Surrogate-model predictions for materials that may not exist (not calculations).

formula; space group; theory; remark; result
amorphous Si-B-Y-O (cation ratio Si:B:Y = 43:38:19); -; ML-r2SCAN+rVV10; a learned potential made the glass; mass density (ρ) 2.82 g/cm³
Rh₃Fe/amorphous HfO₂ interface; -; ML-r²SCAN; "a learned potential made the glass; this method failed a lab check"; effective gate work function φm,eff 4.59 eV
cubic Bi₄Ge₃O₁₂ (100) with a monoclinic SrNb₂O₆ (010) overlayer; -; ML-r2SCAN+rVV10; this method failed a lab check; work of separation per unit area 1.13 J m-2
Cu3 Mg4 Mn9 Sc4 Se16; P2₁/m; ML-r2SCAN, quasi-harmonic to first order; -; mean linear thermal expansion coefficient at 300 K from r2SCAN 14.5 ppm/K